Values estimated by a neural network for known or invented materials (not calculations)

ML-r²SCAN+rVV10 run on a-Sb32Se60Te8 (remark: a learned potential made the glass) finished: density ρ = 5.21 g/cm3
ML-r²SCAN+rVV10 run on amorphous Ge15Sn10Se75 (remark: a learned potential made the glass) finished: density ρ = 4.41 g/cm3
ML-r²SCAN+rVV10 run on amorphous Si79Y21 oxynitride with 67% N (remark: a learned potential made the glass) finished: density ρ = 3.48 g/cm3
ML-r²SCAN+rVV10 run on a-Sn0.47Ga0.38Al0.15O1.735 (remark: a learned potential made the glass) finished: density ρ = 5.78 g/cm3
ML-r²SCAN+rVV10 run on amorphous As24Si26Te50 (remark: a learned potential made the glass) finished: density ρ = 4.56 g/cm3
ML-r²SCAN run on Fe82Ni8Si10 metallic glass (remark: a learned potential made the glass) finished: density ρ = 7.42 g/cm3
ML-r²SCAN+rVV10 run on amorphous Hf48Si42Co10 oxynitride with 9% N (remark: a learned potential made the glass) finished: density ρ = 6.17 g/cm3
ML-r²SCAN+rVV10 run on a-Sr-Al-Hf-O (cation ratio Sr:Al:Hf = 63:18:19) (remark: a learned potential made the glass) finished: density ρ = 5.17 g/cm3
ML-r²SCAN+rVV10 run on a-Si0.79Y0.21O1.895 (remark: a learned potential made the glass) finished: density ρ = 2.88 g/cm3
ML-r²SCAN+rVV10 run on amorphous In67Cu33 oxide (remark: a learned potential made the glass) finished: density ρ = 6.61 g/cm3
ML-r²SCAN+rVV10 run on a-Si0.72Al0.28OxNy (N/(N+O) = 0.38) (remark: a learned potential made the glass) finished: density ρ = 2.79 g/cm3
ML-r²SCAN+rVV10 run on a-Al0.73B0.21Si0.06OxNy (N/(N+O) = 0.83) (remark: a learned potential made the glass) finished: density ρ = 2.98 g/cm3
ML-r²SCAN+rVV10 run on amorphous Zn82Se18 oxide (remark: a learned potential made the glass) finished: density ρ = 5.31 g/cm3
ML-r²SCAN+rVV10 run on a-Te0.72Ti0.19W0.09O2.09 (remark: a learned potential made the glass) finished: density ρ = 5.43 g/cm3
ML-r²SCAN+rVV10 run on amorphous Sr38Al36P26 oxide (remark: a learned potential made the glass) finished: density ρ = 3.51 g/cm3
ML-r²SCAN run on Al18Fe68Si14 metallic glass (remark: a learned potential made the glass) finished: density ρ = 6.31 g/cm3
ML-r²SCAN+rVV10 run on a-Si0.66P0.24Al0.1O2.07 (remark: a learned potential made the glass) finished: density ρ = 2.29 g/cm3
ML-r²SCAN run on a-P0.8B0.1Co0.1 (remark: a learned potential made the glass) finished: density ρ = 3.66 g/cm3
ML-r²SCAN+rVV10 run on a-P0.38Al0.34Ta0.28O2.16 (remark: a learned potential made the glass) finished: density ρ = 4.09 g/cm3
ML-r²SCAN+rVV10 run on amorphous Si84La11Ga5 oxide (remark: a learned potential made the glass) finished: density ρ = 2.81 g/cm3
ML-r²SCAN+rVV10 run on a-Pb0.46Zr0.44La0.1O1.49 (remark: a learned potential made the glass) finished: density ρ = 6.80 g/cm3
ML-r²SCAN+rVV10 run on a-Si0.74Zr0.17B0.09O1.955 (remark: a learned potential made the glass) finished: density ρ = 2.64 g/cm3
ML-r²SCAN+rVV10 run on amorphous Zr51Al38Ti11 oxide (remark: a learned potential made the glass) finished: density ρ = 4.59 g/cm3
ML-r²SCAN+rVV10 run on amorphous Si51B36Zr13 oxide (remark: a learned potential made the glass) finished: density ρ = 2.48 g/cm3
ML-r²SCAN run on Al38Co62 metallic glass (remark: a learned potential made the glass) finished: density ρ = 6.48 g/cm3
ML-r²SCAN+rVV10 run on a-Hf0.5Y0.45P0.05O1.8 (remark: a learned potential made the glass) finished: density ρ = 7.26 g/cm3
ML-r²SCAN run on B15Ir25Li22W38 metallic glass (remark: a learned potential made the glass) finished: density ρ = 14.32 g/cm3
ML-r²SCAN+rVV10 run on a-Hf0.71B0.29O1.855 (remark: a learned potential made the glass) finished: density ρ = 7.78 g/cm3
ML-r²SCAN+rVV10 run on amorphous Ti66Zr34 oxynitride with 30% N (remark: a learned potential made the glass) finished: density ρ = 4.69 g/cm3
ML-r²SCAN+rVV10 run on a-Ge3Se22Te75 (remark: a learned potential made the glass) finished: density ρ = 5.45 g/cm3
ML-r²SCAN+rVV10 run on amorphous Si68Al22Ca10 oxynitride with 50% N (remark: a learned potential made the glass) finished: density ρ = 2.87 g/cm3
ML-r²SCAN run on Ti0.7Zr0.3 metallic glass (remark: a learned potential made the glass) finished: density ρ = 5.29 g/cm3